Properties predicted by machine learning for known or invented materials (not calculations)

Formula; Space group; Case; Theory; Defect formation enthalpy ΔHf [eV]
Al2Ba2Cl9; #62; neutral Al vacancy defect, Al-rich regime; ML-DFT-r2SCAN; 0.55